Output of a DFT surrogate for real and hypothetical materials

Calculations on orthorhombic LiGeCl3 (Cmc2_1, No. 36) with ML-r²SCAN+rVV10 yield an electron effective mass m* of 0.90 m₀.

With ML-r²SCAN+rVV10, we obtain for amorphous La51Sn49 oxide (remark: a learned potential made the glass) a mass per unit volume of 6.34 g/cc.

Calculations on amorphous Se59Si41 oxide with ML-r²SCAN+rVV10 (remark: a learned potential made the glass) yield a mass per unit volume of 3.49 g/cc.

Calculations on the Pd(111)/single-layer ZrNCl junction with ML-r²SCAN+rVV10 yield a work of adhesion W_adh for rigid separation of 0.49 J/m2.

Calculations on ThNiSn (F-43m) with ML-r2SCAN yield an electron effective mass m* of 0.41 m₀.

With ML-r²SCAN+rVV10, we obtain for Mg(10-10)/Ag2BaGeS4(001) (remark: this method failed a lab check) an interface separation energy of 1.00 J/m2.

Calculations on a neutral O vacancy in Ba2Mg2CuSi2Ge4O17 (P-421m) (O-rich) with ML-r2SCAN yield a formation energy of 3.23 eV.

With ML-HSE06, we obtain for monoclinic ScSr2SbO6 (C2/m, No. 12) an optical dielectric constant of 3.72.